Formula & Symmetry & System & Method & Remark & Result \\
\hline
hexagonal C3GeTa4 & P6_3/mmc, #194 & - & ML-DFT (r2SCAN) & - & daylight through a 10 nm film 18 % \\
trigonal Al2BaNd3 & P-3m1, #164 & - & ML-DFT (r2SCAN) & - & states at Fermi level 0.7 per eV per atom \\
cubic BiFeO6Ra2 & Fm-3m, #225 & at a temperature of 300 K & ML-r2SCAN+U & - & lattice thermal conductivity in 100 nm grains 3.5 W/(m K) \\
La2AgSe & Cmcm & - & ML-DFT (r2SCAN) & - & volume 29 Å³ per atom \\
PtInGa & Pnma & - & ML-DFT (r2SCAN) & - & predicted band gap with spin-orbit coupling 0.0 eV \\
triclinic C6H14Cl4P2Pd & P-1, #2 & - & ML-r2SCAN+rVV10 shifted to the HSE06 gap & - & direct absorption at 589 nm 0 per μm \\
rhombohedral CoCuNi2 & R-3m, #166 & - & ML-DFT (r2SCAN) & - & sunlight absorbed by an opaque piece 28 % \\
cubic NiRa2S6Sc & Fm-3m, #225 & - & ML-hybrid DFT (HSE06) & - & predicted band gap with spin-orbit coupling 0.2 eV \\
triclinic Al7Au8Cr7CuO48Sn & P1, #1 & - & ML-r2SCAN+U & - & lead of parallel spins over the best other order -1 meV per magnetic atom \\
trigonal InO6TaZr & P-31c, #163 & - & ML-r2SCAN shifted to the HSE06 gap & - & predicted onset above band gap 0.29 eV \\
monoclinic Li2Na2O6TeZn & C2, #5 & neutral V_{Na} defect, under sodium-rich conditions & ML-DFT (r2SCAN) & - & unrelaxed formation energy 5.0 eV \\
F-43m BeSe(100) on Pnma Sb2Se3(100), fit 2 & - & - & ML-r2SCAN+rVV10 with HSE06 band edges & - & conduction offset (film less substrate) 2.2 eV \\
kesterite-type Cu2ZnSnS4 (001) on tetragonal Sr2TiO4 (001) & - & - & ML-r2SCAN+rVV10 & - & shortest distance across 1.9 Å \\
hexagonal CFeHf & P-62m, #189 & - & ML-DFT (r2SCAN) & - & log moment slope with log volume 2.6 \\
trigonal AgAl2Br8Rb & P-3, #147 & - & ML-r2SCAN + SOC & - & conduction spin splitting coefficient α 0.000 eV Å \\
LiTi4Mn2Zn2In7 & P3m1 & - & ML-DFT-PBEsol & - & lead of parallel spins over the best other order -3 meV per magnetic atom \\
monoclinic Ba3OSb4 & P2_1/c, #14 & - & ML-hybrid DFT (HSE06) & - & predicted least direct gap with spin-orbit coupling 0.7 eV \\
Cu5FeRh6O13 & P21 & - & ML-r2SCAN+U & - & magnetic moment 0.00 μB per atom \\
triclinic AsBiMo2O8 & P1, #1 & - & ML-DFT (r2SCAN) & - & hole mass (along c) 4 m_e \\
cubic IrNdSi & P2_13, #198 & - & ML-DFT (r2SCAN) & - & interband ε2 (3 eV) 13 \\
Na2CuO2 & C2/m & (20-1) surface, from the bulk band edges & ML-DFT (r2SCAN) & - & electron affinity 1.3 eV \\
Mn2GeO6 & Pmn21 & - & ML-r2SCAN+U & - & magnetisation 0.00 T \\
orthorhombic SSe4Zn5 & Imm2, #44 & Se_{i} defect & ML-r2SCAN+rVV10 with HSE06 band edges & further charges may be stable & transition level below conduction band (+1/0) 2.1 eV \\
Pr2NiVN & P4mm & - & ML-DFT (r2SCAN) & - & elastic constant (C44) 30 GPa \\